Estimated by a model fitted to DFT

With ML-predicted r2SCAN+rVV10, we obtain for P6322 Ni3N(10-11) on P42/mnm TiO2(100) (remark: this method failed a lab check: work of separation) a work of interfacial separation of 1.69 J/m2.
Calculations on Fd-3m C(111) on P-1 Ca2V2O7(001) with ML-predicted r2SCAN+rVV10 yield a work of interfacial separation of 1.79 J/m2.
With ML-predicted r2SCAN+rVV10, we obtain for I4/mcm RbN₃(001) on top of F4̄3m GaN(110) a work of interfacial separation of 0.83 J/m2.
With ML-predicted r2SCAN+rVV10, we obtain for Fm3̄m CoSi₂(111) on top of I4/mcm TiSb₂(112) a work of interfacial separation of 1.84 J/m2.
Calculations on Pm3̄n Mo₃Ge(111) on top of R3̄m Ba₂NF(0001) with ML-predicted r2SCAN+rVV10 (remark: this method failed a lab check: work of separation) yield a work of interfacial separation of 1.43 J/m2.
With ML-predicted r2SCAN+rVV10, we obtain for Fd3̄m LaMg₂(110) on top of Pm3̄m RuAl(100) a work of interfacial separation of 4.23 J/m2.
Calculations on Pm-3m TbMg(110) on Pnma GeSe(001) with ML-predicted r2SCAN+rVV10 (remark: this method failed a lab check: work of separation) yield a work of interfacial separation of 1.96 J/m2.
Calculations on Pm3̄m LaMg(110) on top of Pnma Sr₃SiO(001) with ML-predicted r2SCAN+rVV10 (remark: this method failed a lab check: work of separation) yield a work of interfacial separation of 0.75 J/m2.
Calculations on I4/mmm Ba₂ZrS₄(001) on top of P6₃mc CdS(112̄0) with ML-predicted r2SCAN+rVV10 yield a work of interfacial separation of 0.85 J/m2.
Calculations on I4/mcm W₅Si₃(110) on top of C2/m TaSb₂(101̄) with ML-predicted r2SCAN+rVV10 yield a work of interfacial separation of 2.05 J/m2.
With ML-predicted r2SCAN+rVV10, we obtain for F4̄3m GaAs(110) on top of P3̄m1 TiS₂(0001) a work of interfacial separation of 0.26 J/m2.
Calculations on Mg(0001) bonded to Sn-ended 211 MAX-structured Zr₂SnC(0001) with ML-predicted r2SCAN+rVV10 (remark: this method has passed no lab check, and failed one on pairs that react) yield a work of separation (WoS) of 1.77 J/m2.
Calculations on P63/mmc MnSb(10-10) on R-3m PtCoO2(01-12) with ML-predicted r2SCAN+rVV10 yield a work of interfacial separation of 1.79 J/m2.
Calculations on R3m InSe(0001) on top of Fm3̄m BaTe(100) with ML-predicted r2SCAN+rVV10 yield a work of interfacial separation of 0.27 J/m2.
With ML-predicted r2SCAN+rVV10, we obtain for Fm3̄m ThGe(100) on top of Im3̄m Ir₃Ge₇(100) a work of interfacial separation of 2.03 J/m2.
Calculations on Fm3̄m Co₂MnSi(111) on top of R3̄m NaLuS₂(0001) with ML-predicted r2SCAN+rVV10 (remark: this method failed a lab check: work of separation) yield a work of interfacial separation of 1.01 J/m2.
Calculations on Fd3̄m CoAl₂O₄(111) on top of Cmc2₁ Zn₂PN₃(100) with ML-predicted r2SCAN+rVV10 yield a work of interfacial separation of 1.27 J/m2.
Calculations on P6̄m2 WC(101̄0) on top of Pm3̄m LaSn₃(110) with ML-predicted r2SCAN+rVV10 yield a work of interfacial separation of 2.31 J/m2.
Calculations on Pmmn CrSBr(001) on top of Pnma ThS₂(011) with ML-predicted r2SCAN+rVV10 yield a work of interfacial separation of 0.28 J/m2.
Calculations on P6₃/mmc Cd(101̄0) on top of Fm3̄m CaF₂(110) with ML-predicted r2SCAN+rVV10 (remark: this method failed a lab check: work of separation) yield a work of interfacial separation of 0.4 J/m2.
Calculations on Mo(110) bonded to molybdenum disilicide-structured WSi₂(101) with ML-predicted r2SCAN+rVV10 (remark: this method has passed no lab check, and failed one on pairs that react) yield a work of separation (WoS) of 4.36 J/m2.
Calculations on Pm-3m Sr3SnO(100) on R-3c Ni3C(10-14) with ML-predicted r2SCAN+rVV10 yield a work of interfacial separation of 2.43 J/m2.
Calculations on P-6m2 MoP(0001) on P63/mcm Zr5Al3C(10-10) with ML-predicted r2SCAN+rVV10 yield a work of interfacial separation of 4.36 J/m2.
Calculations on Ccce AuSn4(110) on P63/mmc InGaO3(10-12) with ML-predicted r2SCAN+rVV10 (remark: this method failed a lab check: work of separation) yield a work of interfacial separation of 1.16 J/m2.